According to ML-r2SCAN+U, rhombohedral Sr4NiRe2O12 (space group R-3m) (remark: without LO-TO splitting) has a top zone-centre optical mode of 872 1/cm.
At the ML-r2SCAN on a learned potential's paths level, Pt hopping between interstitial positions in tetragonal MnPt5As (space group P4/mmm) (path: the easiest) shows a migration barrier E_m of 0.92 eV.
According to ML-rev-vdW-DF2, orthorhombic Mn6Si3As3O5F31 (space group Pnma) has an enthalpy of formation of -2.57 eV per atom.
According to ML-r2SCAN meta-GGA, tetragonal Ba2HCl2F (space group P4/nmm) has a modulus of rigidity of 20.2 GPa.
According to ML-r2SCAN meta-GGA, a-(SnO2)0.5(ZnO)0.33(SrO)0.17 (remark: a learned potential made the glass) has an ε(0) of 14.1.
According to ML-r2SCAN meta-GGA, monoclinic LaGa3O6 (space group C2/c) has an enthalpy of formation of -2.49 eV per atom.
According to ML-r2SCAN+rVV10, Po3Ge2TeP2Se (space group P2) has a modulus of rigidity of 15.4 GPa.
According to ML-r2SCAN meta-GGA, orthorhombic InCu2GeP (space group Cmcm) has a free-carrier plasma frequency of 4.74 eV.
At the ML-HSE06 hybrid DFT level, amorphous Si88Al7Mg5 oxide (remark: a learned potential made the glass) shows a predicted energy gap including band tails of 6.06 eV.
According to ML-r2SCAN+rVV10, the (001) surface of BaAl2Ga (space group Pmmn) has a work function of 1.97 eV.
At the ML-r2SCAN with HSE06's shift level, a-(SiO2)0.71(ZrO2)0.29 (remark: a learned potential made the glass; this method failed a lab check) shows a predicted Tauc gap energy E_T of 5.89 eV.
At the ML-r2SCAN with HSE06 band edges level, a P_{Bi} center in half-Heusler DyPdBi (in the growth environment that most promotes this defect) (remark: further charges may be stable) shows a formation energy for E_F in the middle of the band gap of 1.07 eV.
According to ML-r2SCAN meta-GGA, trigonal CaLa2Al3Se9 (space group P-3c1) has a modulus of rigidity of 14.1 GPa.
At the ML-r2SCAN meta-GGA level, orthorhombic Cu2Ag2Au5 (space group Pnnm) shows a bulk modulus B of 136 GPa.
At the ML-r2SCAN meta-GGA level, orthorhombic Ti5NiSn2 (space group Amm2) shows a free-carrier plasma frequency of 1.87 eV.
According to ML-r2SCAN meta-GGA, a neutral Te vacancy in ScGaTe2 (space group Pmma) (Te-rich) has an E_form of 2.68 eV.
According to ML-r2SCAN meta-GGA, the (10-10) surface plane of hexagonal TaGa2 (space group P6222) has a meta-GGA (r2SCAN) adsorption energy for *H of -0.65 eV.
According to ML-r2SCAN meta-GGA, rhombohedral RbUO2(NO3)3 (space group R-3c) (remark: without LO-TO splitting) has a top zone-centre optical mode of 1553 1/cm.
According to ML-DD-RSH-CAM, a V_{O} center in monoclinic Na2DyReO6 (space group P21/c) (remark: further charges may be stable; 4f levels left out) has a charge-state transition level (0/-) referenced to the VBM of 4.27 eV.
At the ML-r2SCAN meta-GGA level, monoclinic CaTiTeO6 (space group P21) shows an isotopically pure average lattice thermal conductivity at 300 K (r2SCAN, BTE) of 5.7 W/mK.
At the ML-HSE06 hybrid DFT level, orthorhombic Cs3Rb3Bi7SbO17 (space group P212121) shows a clamped-ion dielectric permittivity ε(∞) of 3.64.
At the ML-r2SCAN meta-GGA level, tetragonal Rb5Ca3In2AgP6 (space group I4/m) shows a clamped-ion dielectric permittivity ε(∞) of 6.28.
According to ML-r2SCAN+U and HSE06, tetragonal CrIrSbO6 (space group P42nm) has a total (electronic + ionic) dielectric constant of 12.4.
According to ML-r2SCAN meta-GGA, the (111) surface plane of tetragonal NbIr4Zn3 (space group P4/mmm) has a γ_surf of 2.41 J/m².